O25 Ta9 V1 (C2)
functional: ML-r2SCAN
effective mass of a hole (m*<sub>h</sub>): 5.7 m0

monolayer ZrSe2 on Co(10-10)
functional: ML-r2SCAN+rVV10 with HSE06 band edges
remark: this method failed a lab check
electron barrier height: 0.30 eV

P63/mmc Ti2GaN(0001) on P212121 Ag2SiO3(001)
functional: ML-r2SCAN+rVV10 with HSE06 band edges
remark: this method failed a lab check
electron barrier height: 0.29 eV

Li1 Mg2 Na1 P2 (F-43m), vacancy on the Li sublattice (V<sub>Li</sub>)
functional: ML-r2SCAN+rVV10 with HSE06 band edges
remark: further charges may be stable
acceptor ionization energy (0/-): 0.19 eV

As4 V3 (P2<sub>1</sub>/m)
functional: ML-r2SCAN
bulk modulus K: 99 GPa

melt-quenched amorphous Si-Ti-O (cation ratio Si:Ti = 97:3)
functional: ML-r2SCAN+rVV10
remark: a learned potential made the glass
E<sub>form</sub>: -2.99 eV atom⁻¹

monolayer GeS on Pd(110)
functional: ML-r2SCAN+rVV10
W<sub>ad</sub> (unrelaxed): 3.46 J/m2

Al1 Cs6 K3 Sb4 (P6<sub>3</sub>/mmc)
functional: ML-r2SCAN+rVV10
bulk modulus K: 15.0 GPa